Learned estimates of DFT results for materials that may not exist (not calculations):

When B2 Hf3 N4 Nd2 Ni2 [P2, No. 3] is calculated with ML-hybrid DFT (HSE06) (remark: 4f levels left out), the estimated E_gap is 0.00 eV.
We ran ML-hybrid DFT (HSE06) on Mg7Ge8O22F2 [Pnnm] and found that its estimated E_gap is 4.88 eV.
When Bi3 Ca2 F20 K3 Sr2 [I4₁/amd, No. 141] is calculated with ML-hybrid DFT (HSE06), the estimated E_gap is 6.33 eV.
We ran ML-hybrid DFT (HSE06) on In6 Mg1 P8 Sn1 [F4̄3m, No. 216] and found that its estimated E_gap is 1.36 eV.
When Cu2 Te3 V2 [P6₃/mmc, No. 194] is calculated with ML-hybrid DFT (HSE06), the estimated E_gap is 1.27 eV.
When Y5Te8I2Br [R-3m] is calculated with ML-hybrid DFT (HSE06), the estimated E_gap is 0.82 eV.
When Ca2 F8 Mo1 Sr1 [P2₁/m, No. 11] is calculated with ML-hybrid DFT (HSE06), the estimated E_gap is 3.56 eV.
When Ca1 La8 O24 Sc7 [P1̄, No. 2] is calculated with ML-hybrid DFT (HSE06), the estimated E_gap is 0.00 eV.
When C39 Mo10 Ti9 W20 [R3̄m, No. 166] is calculated with ML-hybrid DFT (HSE06), the estimated E_gap is 0.00 eV.
When Cu1 Dy1 O2 S1 Sn1 [P4/nmm, No. 129] is calculated with ML-DD-r2SCANH with spin-orbit coupling (remark: 4f levels left out), the estimated E_gap is 1.89 eV.
We ran ML-hybrid DFT (HSE06) on Mn1 S4 Se2 W2 [P3m1, No. 156] and found that its estimated E_gap is 0.26 eV.
We ran ML-hybrid DFT (HSE06) on Ca1 S4 Sn3 [Cmmm, No. 65] and found that its estimated E_gap is 0.18 eV.
We ran ML-hybrid DFT (HSE06) on Ba1 F6 K1 Li1 Zn1 [F4̄3m, No. 216] and found that its estimated E_gap is 8.22 eV.
When K3GeGaS5 [P-1] is calculated with ML-hybrid DFT (HSE06), the estimated E_gap is 3.74 eV.
We ran ML-evGW0 on Ga2 La3 N6 Nb1 [P6₃, No. 173] and found that its estimated E_gap is 1.43 eV.
We ran ML-hybrid DFT (HSE06) on Ac1 F7 Ir1 [P2₁, No. 4] and found that its estimated E_gap is 2.27 eV.
When Bi1 Br4 Cl9 Ta2 [Fmmm, No. 69] is calculated with ML-HSE06 with spin-orbit coupling, the estimated E_gap is 3.12 eV.
We ran ML-hybrid DFT (HSE06) on NaPtSbS2 [P21] and found that its estimated E_gap is 1.68 eV.
When Al1 S2 Sb1 Te1 [Cmc2₁, No. 36] is calculated with ML-hybrid DFT (HSE06), the estimated E_gap is 1.76 eV.
We ran ML-DD-RSH-CAM on As2 Mg1 O6 [Cmcm, No. 63] and found that its estimated E_gap is 5.35 eV.
When F48 P16 Pd3 Sr1 [F4̄3m, No. 216] is calculated with ML-hybrid DFT (HSE06), the estimated E_gap is 0.67 eV.
When Al2 Ba2 Ge2 Te1 [P6₃/mmc, No. 194] is calculated with ML-hybrid DFT (HSE06), the estimated E_gap is 0.14 eV.
We ran ML-hybrid DFT (HSE06) on ScInN2 [Pna21] and found that its estimated E_gap is 3.01 eV.
We ran ML-hybrid DFT (HSE06) on Ga1 Se1 Si1 [P3̄m1, No. 164] and found that its estimated E_gap is 1.53 eV.